Estimated by a model fitted to DFT

estimated r2SCAN+rVV10 predicts that the SrMg2N2 (0001) [P-3m1]/GaN (110) [F-43m] interface has an ideal work of separation of 1.91 J m-2. estimated r2SCAN+rVV10 predicts that the V2MoO8 (010) [Cmm2]/Th2N2Te (103) [I4/mmm] interface has an ideal work of separation of 1.73 J m-2. estimated r2SCAN+rVV10 predicts that the Ti3Al (0001) [P6_3/mmc]/SrTl (110) [Pm-3m] interface has an ideal work of separation of 2.06 J m-2. estimated r2SCAN+rVV10 gives I41/amd LuVO4(100) on Fm-3m HfO2(111) an ideal work of separation of 1.3 J m-2. estimated r2SCAN+rVV10 predicts that the Li2Se (110) [Fm-3m]/SrO2 (001) [I4/mmm] interface has an ideal work of separation of 0.39 J m-2. estimated r2SCAN+rVV10 gives I4/mcm CuAl2(101) on Fm-3m Ag(111) an ideal work of separation of 2.12 J m-2. estimated r2SCAN+rVV10 predicts that the SrCaGe (100) [Pnma]/ZnWO4 (010) [P2/c] interface has an ideal work of separation of 1.04 J m-2. estimated r2SCAN+rVV10 predicts that Pm-3n Mo3Ga(100) on P63/mmc Ta4AlC3(0001) has an ideal work of separation of 4.76 J m-2. estimated r2SCAN+rVV10 predicts that the TaAs (001) [I4_1md]/InN (10-10) [P6_3mc] interface (remark: this method failed a lab check: work of separation) has an ideal work of separation of 2.84 J m-2. estimated r2SCAN+rVV10 gives the HfGeTe4 (010) [Cmc2_1]/CdTe (110) [F-43m] interface an ideal work of separation of 0.16 J m-2. estimated r2SCAN+rVV10 predicts that the Li2Se (110) [Fm-3m]/Ga2O3 (100) [C2/m] interface has an ideal work of separation of 0.67 J m-2. estimated r2SCAN+rVV10 predicts that the Nb2AlC (0001) [P6_3/mmc]/Pd2Si (10-10) [P-62m] interface has an ideal work of separation of 4.43 J m-2. estimated r2SCAN+rVV10 predicts that the Pd4S (110) [P-42_1c]/ZrSi2 (001) [Cmcm] interface has an ideal work of separation of 4.18 J m-2. estimated r2SCAN+rVV10 gives R-3c Al2O3(01-12) on Fm-3m K2S(110) an ideal work of separation of 0.64 J m-2. estimated r2SCAN+rVV10 gives ThO2 (111) with a Cu (001) overlayer (remark: this method failed a lab check: a work of adhesion's change between two substrates) an ideal work of separation of 1 J m-2. estimated r2SCAN+rVV10 predicts that Pd(001) on CaTiO3(100) (orthorhombic perovskite structure) (remark: this method failed a lab check: a work of adhesion's change between two substrates) has an ideal work of separation of 1.09 J m-2. estimated r2SCAN+rVV10 gives the Pt (111) [Fm-3m]/CoGa (110) [Pm-3m] interface an ideal work of separation of 3.95 J m-2. estimated r2SCAN+rVV10 predicts that the LaH2 (111) [Fm-3m]/Rb2Se3 (110) [Cmc2_1] interface (remark: this method failed a lab check: work of separation) has an ideal work of separation of 1.54 J m-2. estimated r2SCAN+rVV10 predicts that the LaPd3 (100) [Pm-3m]/LiPd (0001) [P-6m2] interface has an ideal work of separation of 2.84 J m-2. estimated r2SCAN+rVV10 predicts that NiGe (011) with a TiAl (101) overlayer (remark: this method has passed no lab check, and failed one on pairs that react) has an ideal work of separation of 2.61 J m-2. estimated r2SCAN+rVV10 gives the NiSb (0001) [P6_3/mmc]/FeNi3 (111) [Pm-3m] interface an ideal work of separation of 3.59 J m-2. estimated r2SCAN+rVV10 predicts that Pm-3m Pd3Sn(110) on P6322 Ni3N(0001) has an ideal work of separation of 3.39 J m-2. estimated r2SCAN+rVV10 gives the NbTe4 (100) [P4/mcc]/ZrN (100) [Fm-3m] interface an ideal work of separation of 1.1 J m-2. estimated r2SCAN+rVV10 predicts that the RuAl (100) [Pm-3m]/LaZn (100) [Pm-3m] interface has an ideal work of separation of 4.47 J m-2.